ML-r2SCAN gives amorphous Y₂O₃–Bi₂O₃–SrO (30.5 mol% Y₂O₃, 25.8 mol% Bi₂O₃, 43.8 mol% SrO) (remark: a learned potential made the glass) a static relative permittivity of 17.2.
ML-r2SCAN gives AgRuSe₂O₈ [C2/m, no. 12] (at a temperature of 300 K) an isotopically pure lattice thermal conductivity of 1.31 W m⁻¹ K⁻¹.
ML-r2SCAN gives W5Co6Si [R-3m] a bulk elastic modulus of 304 GPa.
ML-RPBE predicts that an Ir₂TmP₂(103) slab [I4/mmm, no. 139] has an adsorption energy of atomic sulfur at the GGA-RPBE level of -1.28 eV.
ML-r2SCAN gives Al₈Ru₂CaSi₂ [Cmcm, no. 63] a bulk elastic modulus of 116 GPa.
ML-r²SCAN, quasi-harmonic to first order gives AuCuF₄ [I4/mcm, no. 140] a mean linear thermal expansion coefficient at 300 K from r2SCAN of 19.4 ppm/K.
ML-r2SCAN predicts that Ba₃Sb₁₄Te₇PbO₁₈ [I4/mmm, no. 139] has a mh* of 0.48 m_0.
an ML model of a dielectric-dependent hybrid + spin-orbit coupling predicts that the K₀.₅Na₀.₅SbO₃–LaGa₀.₂₅Sc₀.₇₅O₃ heterointerface, (001) orientation, at the in-plane lattice constant of SrTiO₃ (remark: this method failed a lab check) has a conduction band offset ΔEc (positive if lower in K₀.₅Na₀.₅SbO₃) of 3.95 eV.
ML-r2SCAN predicts that Pt₂₄Cu₆GaHf₂ [Cm, no. 8] has an E_form of -0.40 eV/atom.
ML-r2SCAN gives a CaGe₂O₅(023̄) slab [P1̄, no. 2] a surface energy of 1.04 J/m2.
ML-r²SCAN and r²SCAN+rVV10 predicts that Bi₂Na₈Se [Immm, no. 71] has an ε∞ of 8.0.
ML-r2SCAN gives Zn₂Cu₅Pd [Pbam, no. 55] a shear modulus G of 52 GPa.